Surrogate-model predictions

Pbam Ru5Si3(110) on Pnma LaInO3(100) by ML-estimated r²SCAN+rVV10 (remark: this method failed a lab check: work of separation) → work of separation 2.24 J/m²
Fe3O4 (111) [Fd-3m] covered by Ag (110) [Fm-3m] by ML-estimated r²SCAN+rVV10 → work of separation 1.87 J/m²
PrCd (110) [Pm-3m] covered by LaPt2 (110) [Fd-3m] by ML-estimated r²SCAN+rVV10 → work of separation 2.66 J/m²
PrB6 (111) [Pm-3m] covered by Rh (111) [Fm-3m] by ML-estimated r²SCAN+rVV10 → work of separation 3.39 J/m²
Pm-3m MgAu(111) on P63/mmc SrAgP(0001) by ML-estimated r²SCAN+rVV10 (remark: this method failed a lab check: work of separation) → work of separation 1.98 J/m²
YCu5 (0001) [P6/mmm] covered by Pa (110) [I4/mmm] by ML-estimated r²SCAN+rVV10 → work of separation 3.38 J/m²
Th2N2Te (101) [I4/mmm] covered by SmSI (0001) [R-3m] by ML-estimated r²SCAN+rVV10 → work of separation 0.48 J/m²
Fm-3m NaCl(110) on R-3m KNdTe2(10-14) by ML-estimated r²SCAN+rVV10 → work of separation 0.37 J/m²
Ba4Ta2O9 (0001) [P63/m] covered by Ti2AlC (0001) [P63/mmc] by ML-estimated r²SCAN+rVV10 (remark: this method failed a lab check: work of separation) → work of separation 0.48 J/m²
BaCl2 (100) [Pnma] covered by Ir (111) [Fm-3m] by ML-estimated r²SCAN+rVV10 (remark: this method failed a lab check: work of separation) → work of separation 0.74 J/m²
Pm-3m KMgH3(100) on Pm-3m KZnF3(100) by ML-estimated r²SCAN+rVV10 → work of separation 1.05 J/m²
Cu (111) coating on Bi2O3 (010) by ML-estimated r²SCAN+rVV10 (remark: this method failed a lab check: a work of adhesion's change between two substrates) → work of separation 0.74 J/m²